Approximate values from a learned model for possibly hypothetical materials (not first-principles results)

Compound; Symmetry; Functional; Result
Mg in Al at 700 K; -; ML-DFT-r2SCAN; grain boundary segregation free energy -0.31 eV
LaCaGeF; P4/nmm; ML-DFT-r2SCAN; E_f -2.05 eV atom⁻¹